| compound | space group | case | theory | remark | result |
|---|---|---|---|---|---|
| interface of InxGa1−xAs (x = 0.4375) with GaAs1−xSbx (x = 0.375) on a (001) GaAs substrate | - | - | ML-HSE06 + SOC | this method failed a lab check | conduction band step from In0.4375Ga0.5625As to GaAs0.625Sb0.375 0.45 eV |
| Ba4Sr2Sn3O12 (barium strontium tin oxide) | #198 | (Ba_Sn + Sn_Ba) defect complex, charge: 0 | ML-r²SCAN | - | antisite pair formation energy (nearby sites) 4.20 eV |
| amorphous 22.7Y2O3-40.5ZrO2-27SiO2-9.8HfO2 (mol%) | - | - | ML-r2SCAN+rVV10 | a learned potential made the glass | Young's modulus of elasticity 115 GPa |
| YMgIn3GePtS9 | #5 | H_i center | an ML model of the study of a defect (r2SCAN+rVV10, against HSE06's band edges) | further charges may be stable | defect formation energy E_f (E_F at midgap, most favorable chemical potentials) 1.01 eV |